Machine-learning estimates, not calculations

compound; method; work of separation [J/m²]
film of Zr(0001) on PrMg(110); surrogate r2SCAN+rVV10; 2.3
film of Ti5Al2C3(0001) on DyH2(111); surrogate r2SCAN+rVV10; 2.4